Surrogate-model predictions

Within estimated HSE06, a complex of substitutional aluminum on the silicon sublattice and interstitial nitrogen in c-Si is found to have a binding energy of the complex formed via Al_Si(-1) + N_i(+1) → Al_Si–N_i(0) of 1.15 eV. The nearest-neighbour pair of a vacancy left by a missing Hf atom and the Y-on-Hf substitution in HfO2 [Pca21] was studied in ML-estimated HSE06, where its binding energy (positive if they attract) (between neutral defects) equals 0.88 eV. Within ML-predicted HSE, a defect pair of cobalt at an interstitial site and vanadium at an interstitial site in carbon [Fd-3m, No. 227] is found to have an E<sub>b</sub> (isolated defects minus complex) for (Co<sub>i</sub>-vanadium<sub>i</sub>)[+] formed from Co<sub>i</sub>[+] + vanadium<sub>i</sub>[0] of 1.81 eV. Within ML-predicted HSE06, the nearest-neighbour configuration of Zr on the Si sublattice and Mg at a site normally held by Si in 4H-SiC [P63mc] is found to have a Fermi-level-dependent binding energy at mid-gap of 0.14 eV. Within estimated HSE06, a single N atom replacing O with Sn on the Al sublattice as its nearest neighbour in alpha-Al2O3 (remark: shallow levels aren't counted) is found to have a +2/+1 ionization level above the VBM of 0.86 eV. The Te-on-N substitution next to Be on the Al sublattice in wurtzite AlN was studied in surrogate HSE06 (remark: shallow levels aren't counted), where its +2/+1 level, VBM-referenced equals 1.08 eV. The Hf_Ga-Ta_Ga pair in β-Ga2O3 was studied in estimated HSE06 (remark: shallow levels aren't counted), where its transition level above valence band (+3/+2) equals 2.97 eV. Within ML-HSE06, the 1NN complex of interstitial Cu with In occupying one Zr site in monoclinic ZrO2 [P21/c] (remark: shallow levels aren't counted) is found to have a +2/+1 ionization level above the VBM of 0.65 eV. A N_i interstitial beside an extra, interstitial lithium atom in quartz (SiO2) [P3221] was studied in ML-HSE06, where its binding energy with the Fermi level at the conduction band's bottom equals 0.13 eV.